# Machine-learning estimates (not simulated directly)

ML-DFT (r2SCAN) gives tetragonal ZnCs2Sr2O2Se2 [I4/mmm, No. 139] an electron band mass of 0.36 mₑ.
ML-r2SCAN+rVV10 gives monoclinic ZnRb2SbH [P2_1/m, No. 11] an electron band mass of 0.60 mₑ.
ML-DFT (r2SCAN) gives Al2Zn3Si3Ag6S15 [Cm] an electron band mass of 0.270 mₑ.
ML-r2SCAN+U+rVV10 predicts that Li7Mn5In3I8Br12 [P21/m] has an electron band mass of 3.0 mₑ.